The ML-estimated elastic stiffness constant C33 of YGaNi2B2 equals 276 GPa.